Estimated by a model fitted to DFT

surrogate HSE06 predicts that the Be_C-Sn_Si pair in 4H-SiC (remark: shallow levels aren't counted) has a 0/-1 thermodynamic level below the CBM of 1.94 eV.
ML-predicted HSE06 gives Be on Hf's site next to N on O's site in polar orthorhombic HfO2 (remark: shallow levels aren't counted) a CBM-referenced depth of ε(-2/-3) of 3.32 eV.
surrogate HSE06 gives the Si monovacancy paired with the F_i defect at nearest-neighbour distance in alpha-quartz SiO2 (remark: shallow levels aren't counted) a E_C − ε(+1/0) of 6.24 eV.